Surrogate-model predictions

| compound | symmetry | case | theory | remark | result |
|---|---|---|---|---|---|
| monoclinic HfO2 | - | nearest-neighbor pair of a Co interstitial and Mg in place of one Hf atom | ML-predicted HSE06 | shallow levels aren't counted | (+2/+1) level measured from the valence band maximum 0.13 eV |
| ZrO2 | P42/nmc | interstitial Ni diffusion, tetragonal, charge +1 | ML-predicted r2SCAN | - | hopping barrier for long-range diffusion 1.72 eV |